These calculated values have been blurred a little, so none is exact

## silicon, S occupying one Si site paired with Se at a site normally held by Si at nearest-neighbour distance
approximate HSE06 results
+2/+1 charge-state transition energy above the VBM: 1.32 eV

## monoclinic HfO2 (P21/c), complex of a single O vacancy and S occupying one O site at nearest-neighbour separation
approximate HSE06 results
remark: a level of S_O–v_O may be missing
+1/0 charge-state transition energy above the VBM: 4.46 eV

## beta-Si3N4, Ge_Si-V_N complex
approximate HSE06 results
thermodynamic -2/-3 level above the valence band: 4.52 eV

## 2H-WSe2, nearest-neighbour pair of one Mo atom in place of a host W atom and the V_Se defect
approximate HSE06 results
0/-1 thermodynamic level (from VBM): 1.66 eV

## baddeleyite (ZrO2), C_O-Cl_O complex
approximate HSE06 results
remark: a level of C_O–Cl_O may be missing
position of the -1/-2 level above the VBM: 5.44 eV

## HfZrO4 (Pc), nearest-neighbor pair of substitutional La on the Hf sublattice and a F_O substitution, an ordered alloy
approximate HSE06 results
remark: the host may rearrange around F_O–La_Hf(+2)
+2/+1 ionization level above the VBM: 0.69 eV

## β-SiC, carbon replacing a silicon atom next to a nitrogen atom occupying a carbon site
approximate HSE06 results
energy of the +1/0 transition above the valence band top: 1.43 eV

## diamond, S at a C site beside substitutional N on the C sublattice
approximate HSE06 results
remark: N_C–S_C(-1) has rearranged away from the named sites
+1/-1 level relative to the VBM: 3.72 eV

## wurtzite AlN (P63mc), Si on Al's site next to Zr on Al's site
approximate HSE06 results
+1/0 thermodynamic level (from VBM): 4.57 eV

## InGaZnO4 (P2/m), Al substituting for Zn and the Sn_Ga substitutional defect side by side, an ordered alloy
approximate HSE06 results
remark: at or just beyond a band edge in HSE06
(+2/0) level measured from the valence band maximum: 3.47 eV

## sinoite (Si2N2O), boron replacing a silicon atom next to a vacant oxygen site
approximate HSE06 results
ε(+1/0) referenced to the valence band edge: 2.73 eV

## wurtzite GaN, manganese substituting for gallium beside fluorine replacing a nitrogen atom
approximate HSE06 results
location of ε(+1/-1) above the valence band edge: 3.48 eV

## β-Ga2O3 (C2/m), Zn occupying one Ga site with Sn substituting for Ga as its nearest neighbour
approximate HSE06 results
position of the +1/0 level above the VBM: 1.04 eV

## α-Al2O3, complex of the Al vacancy and one Ge atom in place of a host Al atom at nearest-neighbour separation
approximate HSE06 results
remark: Ge_Al–v_Al can rearrange into a lower defect
position of the -1/-2 level above the VBM: 1.74 eV

## hafnon, HfSiO4, Ti on Hf's site next to a vacancy of Hf
approximate HSE06 results
remark: Ti_Hf–v_Hf(-4) may not be converged; Ti_Hf–v_Hf(-5) may not be converged
thermodynamic -4/-5 level above the valence band: 5.63 eV

## hexagonal La2O3, Si on La's site next to interstitial O
approximate HSE06 results
remark: the host may rearrange around Si_La–O_i(-3)
(-1/-3) level measured from the valence band maximum: 4.81 eV

## alpha-quartz SiO2 (P3221), S atom occupying an O site
approximate HSE06 results
remark: at or just beyond a band edge in HSE06
transition level above valence band (0/-1): 8.45 eV

## bulk hexagonal BN, C on N's site
approximate HSE06 results
ε(0/-1) − E_V: 2.68 eV

## rock-salt MgO, single F atom replacing O directly beside one N atom in place of a host O atom
approximate HSE06 results
remark: F_O–N_O(+4) may not be converged
transition level above valence band (+4/+2): -0.57 eV

## rhombohedral LaAlO3 (R-3c), substitutional N on the O sublattice next to a vacancy on the O site
approximate HSE06 results
location of ε(+3/+2) above the valence band edge: 1.15 eV

## bixbyite In2O3, nearest-neighbor pair of a Zr atom occupying an In site and C in place of one O atom
approximate HSE06 results
remark: at or just beyond a band edge in HSE06
transition level for 0/-1 relative to the VBM: 3.26 eV

## cuprite (Cu2O), Cl_O-H_i pair
approximate HSE06 results
-1/-2 level, VBM-referenced: 1.81 eV

## zinc-blende AlAs (F-43m), V_Al vacancy
approximate HSE06 results
remark: v_Al can rearrange into a lower defect
location of ε(-2/-3) above the valence band edge: 1.36 eV